# A fitted model's guesses for materials that may not exist (not simulated directly)

At the ML-r2SCAN+rVV10 shifted to the HSE06 gap level, RbCaGa6As4P (P-1) shows a refractive index at 589 nm (along c) of 3.81.
According to ML-r2SCAN, SnLa2Sr (R3m) has an interband ε2 (0.5 eV) of 41.9.
At the ML-r2SCAN level, BeAs2 (C2/c) shows a volume of 19.0 Å³/atom.
According to ML-HSE06, V2GaAg2RbO8 (P-3) has an estimated least direct gap of 4.28 eV.
At the ML-r2SCAN+rVV10 level, Rb3La2PuS6 (C2/m) shows a cohesive energy of 4.87 eV/atom.
At the ML-r2SCAN shifted to the HSE06 gap level, TiRb2TeO6 (R3) shows an onset of direct absorption at 10 per μm of 4.85 eV.
At the ML-r2SCAN level, Al9Co2Ac (P6/mmm) shows a Poisson ratio of 0.231.
At the ML-r2SCAN+rVV10 level, Ir2Si3Te3 (P4/ncc) (at 300 K) shows a frequency below which heat is carried (50%) of 54.2 cm-1.
At the ML-r2SCAN level, CdZn11Mg4O16 (P-3m1) (at a temperature of 300 K) shows a tunnelling percent of conductivity of 10.3.
According to ML-r2SCAN, BiZn2AgO4 (I-42m) has a largest shear thickness coupling k2 of 14.7 %.
According to ML-r2SCAN, NaCsSiF6 (Pnma) has an electron mass (along c) of 0.53 m_e.
According to ML-r2SCAN+rVV10, CaSr3S4 (Cmmm) (at a temperature of 300 K) has an isochoric heat capacity of 1.48 MJ/(m³ K).
According to ML-HSE06, C3Rb11Br3InNSi (P21/c) has an estimated band gap with spin-orbit coupling of 1.34 eV.
According to ML-r2SCAN, Sc4AlZnS8 (F-43m) has a mean phonon frequency of 227 cm-1.
At the ML-r2SCAN level, Dy3YTl8CuAu3 (P4/nmm) shows a reflectance (550 nm) of 66.0 %.
At the ML-r2SCAN + SOC level, CsHICl (Pm) shows a conduction spin splitting of 0.1 meV.